Surrogate-model predictions

{"formula": "WS2", "sg": "P63/mmc", "case": "Ta in interstitial configuration, q = +3, bulk 2H", "xc": "ML-estimated HSE06", "rate-limiting migration barrier [eV]": 1.4}
{"formula": "monoclinic ZrO2", "case": "Se on O's site next to interstitial Ni", "xc": "ML-estimated HSE06", "remark": "shallow levels aren't counted", "transition level above valence band (+6/+4) [eV]": 0.54}
{"formula": "beta-Si3N4", "sg": "P63/m", "case": "nearest-neighbour pair of a single Na interstitial and Si at a site normally held by N", "xc": "estimated HSE06", "binding energy with the Fermi level at the conduction band's bottom [eV]": 0.62}
{"formula": "Si2N2O", "sg": "Cmc21", "case": "B migration by the interstitial mechanism, orthorhombic, charge 0", "xc": "ML-predicted r2SCAN", "diffusion barrier [eV]": 1.97}
{"formula": "diamond (C)", "case": "Bi on C's site next to interstitial C", "xc": "estimated HSE06", "charge-conserving binding energy for Bi_C(-1) + C_i(0) → Bi_C–C_i(-1) [eV]": 3.89}
{"formula": "α-Al2O3", "case": "V_Al-O_i pair", "xc": "ML-estimated HSE06", "E_B (neutral) [eV]": 2.57}
{"formula": "polar orthorhombic HfO2", "case": "complex of an aluminum atom occupying a hafnium site and a Cr_i interstitial", "xc": "ML-predicted HSE06", "remark": "shallow levels aren't counted", "ε(0/-1) above the valence band maximum [eV]": 4.24}
{"formula": "α-quartz SiO2", "case": "Ge atom occupying a Si site next to substitutional Lu on the Si sublattice", "xc": "ML-predicted HSE06", "complex binding energy with E_F at the conduction band's bottom [eV]": -0.61}